Estimates, from a fitted model

Columns: ML-estimated characteristic Debye temperature [K]; ML-estimated bulk modulus B [GPa]; ML-estimated microhardness [GPa]; ML-estimated highest phonon frequency [cm⁻¹]
BRu$_2$Ge 441, 250, 11, 535
CoSi2P3 576, 120, 9, 513
PbS$_{0.3}$Se$_{0.7}$ 168, 52, 0.57, 63.4
Li$_{0.88}$Nb$_3$O$_{1.2}$N$_{2.8}$ 452, 220, 14, 700
SrBi 156, 33, 1.1, 126
Ba$_2$MnS$_4$ 234, 43, 2.2, 426
YbZn$_2$Sn (No. 225) 239, 63, 2.8, 189
PrGe2Rh 276, 110, 4.0, 248
AlPS 498, 90, 4.9, 493
Ga$_2$Mo$_5$P (No. 140) 403, 220, 9, 429
Fe$_2$NiMoO$_6$ (No. 225) 416, 150, 6.7, 746
Ca$_2$HgAg$_6$P$_7$ 240, 67, 3.1, 398
La0.98Nd0.02NiPO 303, 110, 5.2, 486
SmOI 202, 38, 2.9, 464
HfAl0.53Zn2.47 324, 110, 4.6, 283
La$_3$HfAs$_5$ 263, 80, 5.0, 233
DyBiCu 231, 71, 2.7, 177
BeSnP$_2$ 441, 80, 8, 592
Nd$_{13}$Al$_3$Cd$_3$Ni$_4$ 190, 51, 2.9, 224
Tb$_{0.92}$La$_{0.08}$In$_5$Rh (No. 123) 248, 78, 2.2, 197
SmInGa 256, 64, 2.8, 220
Ca$_3$Sb$_2$S$_7$ 260, 37, 1.6, 362
HfNbTiSnZr 227, 110, 5.6, 270
Mn$_{15}$Ir$_2$S$_{15}$ 303, 68, 2.6, 342